| Formula | Symmetry | Case | Method | Remark | Result |
|---|---|---|---|---|---|
| Ba2ZnSb2 | Ibam | - | ML-r²SCAN and r²SCAN+rVV10 | - | static relative permittivity 19 |
| Ni1 O4 Sn1 Sr1 | Imma, orthorhombic | neutral O vacancy, O-rich chemical potentials | ML-r2SCAN | - | formation energy 4.0 eV |
| bilayer SbTiTe5 | - | - | ML-r²SCAN+rVV10 | this method failed a lab check | separation energy per unit area 0.35 J/m^2 |
| S12 Sr8 Te3 | P-1, triclinic | - | ML-r2SCAN | - | formation energy per atom -1.7 eV per atom |
| crystalline Hf3Os on amorphous ZrO2 | - | - | ML-r2SCAN | a learned potential made the glass; this method failed a lab check | effective work function 3.6 eV |
| Al₀.₅Hf₀.₃₃Ti₀.₁₇O₁.₇₅ glass | - | - | ML-r²SCAN with HSE06's shift | a learned potential made the glass; this method failed a lab check | predicted E_Tauc 4.3 eV |
| Cl6 Na1 O10 Ta5 | P1, triclinic | - | ML-r²SCAN+rVV10 | - | shear modulus 33 GPa |
| Rh2MnGe | Fm-3m | (110) surface | ML-r2SCAN | - | surface energy per unit area 1.5 J/m^2 |
| CaSr2Sn2 | P4/nmm | neutral Ca vacancy, Ca-rich | ML-r2SCAN | - | formation energy 2.3 eV |
| Al0.8125Ga0.1875As0.6875P0.3125/MgS0.8125Te0.1875 on GaAs(001) | - | - | ML-HSE06 with spin–orbit coupling | this method failed a lab check | conduction band offset (MgS₀.₈₁₂₅Te₀.₁₈₇₅ relative to Al₀.₈₁₂₅Ga₀.₁₈₇₅As₀.₆₈₇₅P₀.₃₁₂₅) 0.2 eV |
| Pnma PbBi₂S₄ (001)/Pca2₁ Bi₂MoO₆ (110) interface | - | - | ML-r²SCAN+rVV10 | this method failed a lab check | work of separation per unit area 0.6 J/m^2 |
| NaGa(OH)₄ bilayer | - | - | ML-r²SCAN+rVV10 | this method failed a lab check | separation energy per unit area 0.48 J/m^2 |